Surrogate-model predictions

ML-HSE06 gives a complex of Be in an interstitial position and substitutional C on the Ge site in zincblende SiGe (F-43m) (ordered alloy structure) a binding energy for C(Ge)^× + Be(i)^•• → (C(Ge)-Be(i))^•• (positive = bound) of 0.11 eV.
ML-HSE06 gives Al on Si's site next to In on Si's site in 3C-SiC (F-43m) a binding energy for E_F at the CBM (positive = bound) of -0.49 eV.
ML-estimated HSE06 gives a complex of F in an interstitial position and substitutional Ga on the Zr site in Hf1 O4 Zr1 (Pc) (ordered alloy structure) a binding energy for Ga(Zr)′′′ + F(i)′ → (Ga(Zr)-F(i))′′′′ (positive = bound) of 0.2 eV.
ML-HSE06 gives a complex of C in an interstitial position and a substitutional Nb atom in diamond-cubic Ge a binding energy for Nb(Ge)^• + C(i)′ → (Nb(Ge)-C(i))^× (positive = bound) of 1.13 eV.
ML-estimated HSE06 predicts that a complex of substitutional Cl on the As site and substitutional Cl on the As site in zincblende BAs has a binding energy for Cl(As)^× + Cl(As)^× → (Cl(As)-Cl(As))^× (positive = bound) of 0.86 eV.
ML-estimated HSE06 gives a complex of substitutional Fe on the Zr site and substitutional B on the Zr site in m-ZrO2 a binding energy for neutral pair from neutral constituents (positive = bound) of 0.64 eV.
ML-predicted HSE06 predicts that interstitial Fe next to interstitial Fe in wurtzite AlN (P63mc) has a binding energy for Fe(i)^•• + Fe(i)^•• → (Fe(i)-Fe(i))^•••• (positive = bound) of -1.42 eV.
estimated HSE06 gives a complex of Be in an interstitial position and substitutional S on the P site in zincblende InP (F-43m) a binding energy for neutral pair from neutral constituents (positive = bound) of 0.22 eV.
ML-predicted HSE06 gives a complex of an O antisite on the Si site and substitutional Hf on the Si site in alpha-quartz SiO2 (P3221) a binding energy for Hf(Si)^× + O(Si)^•• → (Hf(Si)-O(Si))^•• (positive = bound) of 0.97 eV.
ML-estimated HSE06 gives Ga on N's site next to interstitial Li in wurtzite GaN (P63mc) a binding energy for neutral pair from neutral constituents (positive = bound) of 1.59 eV.
ML-predicted HSE06 gives a complex of N in an interstitial position and substitutional S on the As site in zincblende GaAs a binding energy for S(As)^• + N(i)′ → (S(As)-N(i))^× (positive = bound) of 0.88 eV.
ML-predicted HSE06 gives a complex of Co in an interstitial position and substitutional Mg on the Hf site in hafnon (HfSiO4) a binding energy for E_F at the CBM (positive = bound) of -0.44 eV.
ML-predicted HSE06 predicts that P on Si's site next to interstitial Cr in diamond cubic Si (Fd-3m) has a binding energy for P(Si)^• + Cr(i)^× → (P(Si)-Cr(i))^• (positive = bound) of 0.13 eV.
ML-predicted HSE06 gives a complex of substitutional Y on the Hf site and substitutional W on the Hf site in Hf1 O2 (Pca21) a binding energy for W(Hf)^•• + Y(Hf)′ → (W(Hf)-Y(Hf))^• (positive = bound) of 0.48 eV.
ML-predicted HSE06 predicts that a complex of substitutional Ga on the In site and substitutional As on the O site in cubic In2O3 has a binding energy for Fermi level at the host's own trapped hole's level (positive = bound) of 0.94 eV.
ML-estimated HSE06 gives a complex of Cr in an interstitial position and substitutional Lu on the B site in h-BN a binding energy for E_F at midgap (positive = bound) of 1.14 eV.